Surrogate-model predictions

crystal, method, remark, result
R3̄c LaAlO₃(112̄0)/R3̄m Sr₃V₂O₈(011̄2) interface, ML-estimated r2SCAN+rVV10, -, work per unit area to separate the interface into two free surfaces 1.3 J/m2
I4/mmm TiGa₃(112)/P6/mmm BaAg₅(112̄1) interface, ML-estimated r2SCAN+rVV10, -, work per unit area to separate the interface into two free surfaces 1.8 J/m2
Cmcm V₂B₃(010)/I4̄2d CdSnP₂(100) interface, ML-estimated r2SCAN+rVV10, this method failed a lab check: work of separation, work per unit area to separate the interface into two free surfaces 2.8 J/m2
Pnma PdSi(101)/F4̄3m TmNiSb(110) interface, ML-estimated r2SCAN+rVV10, this method failed a lab check: work of separation, work per unit area to separate the interface into two free surfaces 2.2 J/m2
Im3̄m Nb(100)/I4/mcm Ni₂B(101) interface, ML-estimated r2SCAN+rVV10, -, work per unit area to separate the interface into two free surfaces 4.9 J/m2
Tl(0001) deposited on Ta-ended TaB₂(0001), ML-estimated r2SCAN+rVV10, "this method has passed no lab check, and failed one on pairs that react", reversible work per unit area to separate the interface into two free surfaces 2.2 J/m2
Pm3̄m TmTl(111)/Fm3̄m MgSe(100) interface, ML-estimated r2SCAN+rVV10, this method failed a lab check: work of separation, work per unit area to separate the interface into two free surfaces 1 J/m2
P-31m Ta2N(0001) on Pbcn Mo2C(010), ML-estimated r2SCAN+rVV10, -, work per unit area to separate the interface into two free surfaces 5.7 J/m2
P6₃/mcm Zr₅Ge₃(0001)/Im3̄m V(111) interface, ML-estimated r2SCAN+rVV10, -, work per unit area to separate the interface into two free surfaces 3.8 J/m2
I4/mmm TaNi₂(001)/Ia3̄ In₂O₃(100) interface, ML-estimated r2SCAN+rVV10, this method failed a lab check: work of separation, work per unit area to separate the interface into two free surfaces 2.7 J/m2
Cmc2₁ MoP₂(010)/Imm2 SrSi₆N₈(110) interface, ML-estimated r2SCAN+rVV10, this method failed a lab check: work of separation, work per unit area to separate the interface into two free surfaces 1.7 J/m2
P4₂/mnm IrO₂(110)/I4₁22 CdAs₂(110) interface, ML-estimated r2SCAN+rVV10, this method failed a lab check: work of separation, work per unit area to separate the interface into two free surfaces 1 J/m2
Pm3̄m LiTl(100)/P3₁21 AlPO₄(0001) interface, ML-estimated r2SCAN+rVV10, this method failed a lab check: work of separation, work per unit area to separate the interface into two free surfaces 1.8 J/m2
CuZn(110) on Li3PO4(010) (lithiophosphate structure), ML-estimated r2SCAN+rVV10, this method failed a lab check: a work of adhesion's change between two substrates, reversible work per unit area to separate the interface into two free surfaces 0.6 J/m2
P6₃/m Nb₃Te₄(101̄0)/Fm3̄m KF(100) interface, ML-estimated r2SCAN+rVV10, this method failed a lab check: work of separation, work per unit area to separate the interface into two free surfaces 0.7 J/m2
Fm-3m BaO(100) on R-3m SmSI(0001), ML-estimated r2SCAN+rVV10, -, work per unit area to separate the interface into two free surfaces 0.3 J/m2
Fm3̄m LaS(100)/P4₂/mnm TiO₂(100) interface, ML-estimated r2SCAN+rVV10, this method failed a lab check: work of separation, work per unit area to separate the interface into two free surfaces 1.6 J/m2
P6₃22 Ni₃N(0001)/Cmc2₁ Bi₂SiO₅(100) interface, ML-estimated r2SCAN+rVV10, this method failed a lab check: work of separation, work per unit area to separate the interface into two free surfaces 1.9 J/m2
P6̄m2 TaN(112̄0)/P6₃/mmc Ho(101̄0) interface, ML-estimated r2SCAN+rVV10, -, work per unit area to separate the interface into two free surfaces 3.4 J/m2
P63/mcm Nb5N6(10-10) on P4/mbm Hf3Ge2(100), ML-estimated r2SCAN+rVV10, -, work per unit area to separate the interface into two free surfaces 4.3 J/m2
Al₃Sc(111) deposited on YAlO₃(010), ML-estimated r2SCAN+rVV10, this method failed a lab check: a work of adhesion's change between two substrates, reversible work per unit area to separate the interface into two free surfaces 2.1 J/m2
W(110) deposited on O-ended PdCoO₂(0001), ML-estimated r2SCAN+rVV10, "this method has passed no lab check, and failed one on pairs that react", reversible work per unit area to separate the interface into two free surfaces 4.3 J/m2
Im-3m Nb(110) on Pm-3m Pd3Sn(100), ML-estimated r2SCAN+rVV10, -, work per unit area to separate the interface into two free surfaces 4.8 J/m2
Be(0001) deposited on ZrC(110), ML-estimated r2SCAN+rVV10, "this method has passed no lab check, and failed one on pairs that react", reversible work per unit area to separate the interface into two free surfaces 3.9 J/m2